| crystal | symmetry | functional | static dielectric constant |
|---|---|---|---|
| ZrSn$_2$O$_6$ | P4$_2$/mnm | ML-r²SCAN and HSE06 | 15.1 |